{"formula": "CoSi(100)/ZnP2(001) Schottky contact", "xc": "ML-r2SCAN+rVV10 with HSE06 band edges", "remark": "this method failed a lab check", "Φ_Bn [eV]": 1.0}
{"formula": "YbCdPb", "sg": "P-62m", "xc": "ML-DFT-r2SCAN", "resistivity ρ at 300 K [μΩ·cm]": 71}
{"formula": "S2 Se1 Y4 (10-14)", "sg": "R-3m", "xc": "ML-DFT-r2SCAN", "workfunction [eV]": 2.7}
{"formula": "amorphous Si59La41 oxide", "xc": "ML-DFT-r2SCAN", "remark": "a learned potential made the glass", "predicted bandgap energy with band tails included [eV]": 4.6}
{"formula": "TaSi2(0001)/YNbO4(010) Schottky contact, fit 2", "xc": "ML-r2SCAN+rVV10 with HSE06 band edges", "remark": "this method failed a lab check", "Φ_Bn [eV]": 0.6}
{"formula": "Mo3 N34 Nb1 Ti30", "sg": "P4/mmm", "xc": "ML-DFT-r2SCAN", "predicted band gap [eV]": 0.0}
{"formula": "Sn6Ga4As", "sg": "C2221", "xc": "ML-DFT-r2SCAN", "modulus of rigidity (G) [GPa]": 25}
{"formula": "MgSe/In0.6875Al0.0625Ga0.25As0.75Sb0.25 heterojunction grown on AlSb(001)", "xc": "ML-HSE06 with spin–orbit coupling", "remark": "this method failed a lab check", "valence band offset ΔE_v (positive if lower in In0.6875Al0.0625Ga0.25As0.75Sb0.25) [eV]": -1.9}
{"formula": "Ge1 Hf1", "sg": "Pnma", "xc": "ML-DFT-r2SCAN", "resistivity ρ at 300 K [μΩ·cm]": 28}
{"formula": "Nd3Mg3Al6In3Ir2", "sg": "P-4m2", "xc": "ML-DFT-r2SCAN", "remark": "4f levels left out", "predicted band gap [eV]": 0.0}
{"formula": "Cd1 Hg2 Se1 Te2", "sg": "Imm2", "xc": "ML-DFT-HSE06", "predicted band gap [eV]": 0.2}
{"formula": "Al2 Lu3", "sg": "P4_2/mnm", "case": "V_Al^0, in the aluminum-rich limit", "xc": "ML-DFT-r2SCAN", "E_f [eV]": 2.2}
{"formula": "CaSi2O5", "sg": "P-1", "case": "Na on Ca's site", "xc": "ML-DFT-HSE06", "remark": "further charges may be stable", "(-1/0) charge transition level above the VBM [eV]": 0.7}
{"formula": "B1 Ca1 N3 Sr2", "sg": "P4/mmm", "case": "Pm_Sr, defect formation energy minimized over growth conditions", "xc": "ML-r2SCAN with HSE06 band edges", "remark": "further charges may be stable", "E_form (E_F at midgap) [eV]": -0.1}
{"formula": "BaZnIn", "sg": "Pnma", "xc": "ML-r2SCAN+rVV10", "E_f [eV per atom]": -0.4}
{"formula": "Ir1 O6 Sr2 Ta1", "sg": "C2/m", "xc": "ML-r2SCAN+rVV10", "bulk modulus B_0 [GPa]": 200}
{"formula": "Si1−xGex (x = 0.53125)/Si1−xGex (x = 0.375) heterojunction grown on Ge(110)", "xc": "ML-HSE06 with spin–orbit coupling", "remark": "this method failed a lab check", "conduction band offset ΔE_c (positive if lower in Si0.46875Ge0.53125) [eV]": -0.1}
{"formula": "RbCr3S3", "sg": "P63/m", "case": "interstitial S, in the growth that favours it most", "xc": "ML-r2SCAN+rVV10 with HSE06 band edges", "remark": "further charges may be stable", "E_form (E_F at midgap) [eV]": 1.2}
{"formula": "amorphous Ge17Sb7Se76", "xc": "ML-r2SCAN+D3", "remark": "a learned potential made the glass", "formation energy per atom [eV per atom]": -0.1}
{"formula": "Os(0001)/CaTiO3(100) stack", "xc": "ML-r2SCAN+rVV10 with HSE06 band edges", "Φ_Bn [eV]": 0.3}
{"formula": "Mg2 Rh1", "sg": "P-62m", "xc": "ML-DFT-r2SCAN", "resistivity ρ at 300 K [μΩ·cm]": 12}
{"formula": "KxNa1−xSbO3 (x = 0.5)/SrTiO3 heterojunction grown on NaTa0.25Sb0.75O3(001)", "xc": "an ML model of a dielectric-dependent hybrid with spin–orbit coupling", "remark": "this method failed a lab check", "valence band offset ΔE_v (positive if lower in SrTiO3) [eV]": -1.1}
{"formula": "elemental tin", "sg": "Fd-3m", "case": "Se in dilute solid solution", "xc": "ML-DFT-r2SCAN", "solution energy relative to the elemental solute [eV]": -0.1}
{"formula": "(Ho,Ta)O_x-inserted amorphous SiO2/HfO2 (inserted cations: 75% Ho, 25% Ta)", "xc": "ML-DFT-r2SCAN", "remark": "a learned potential made the glass; this method failed a lab check; the HfO2 is largely crystalline", "threshold voltage shift [V]": -0.23}